ML-r²SCAN predicts that orthorhombic Sn2W (Pnma) has a room-temperature resistivity of 58 μΩ·cm.
ML-PBEsol + spin-orbit coupling gives orthorhombic AlLaSc (Pnma) a room-temperature resistivity of 154 μΩ·cm.